crystal; symmetry; functional; remark; result
hexagonal Pd2Ge (10-10) on trigonal lanthanum oxide (0001), coincidence cell 3; -; ML-r2SCAN+rVV10 with HSE06 band edges; this method failed a lab check; E_c − E_F at the interface 2.45 eV
AgHg2; I4/mcm; ML-r2SCAN; -; unscreened plasma frequency 6.97 eV
LiYMo6Se8; P1; ML-r2SCAN; -; formation enthalpy -0.93 eV/atom
Ca3Mg3Be2S8; P21; ML-r2SCAN; -; static dielectric constant κ 10.2
a-HfSiO4 covered by largely disordered Re3Ca, interfacial oxygen 7 nm⁻²; -; ML-r2SCAN; a learned potential made the glass; work of separation W_sep without relaxation 2.30 J m⁻²
Sn(TeO3)2; Pa-3; ML-r2SCAN; without LO-TO splitting; highest-frequency Γ mode without LO–TO splitting 823 cm-1
RbBiS2(010) slab; C2/c; an ML model of the study of adsorption in HSE06 (starting from r2SCAN+rVV10's structures); -; energy of adsorption of CO from the Heyd–Scuseria–Ernzerhof (HSE06) functional -0.13 eV
hexagonal niobium nitride (10-10) on tetragonal lead tetrafluoride (001); -; ML-r2SCAN+rVV10 with HSE06 band edges; this method failed a lab check; E_c − E_F at the interface 0.01 eV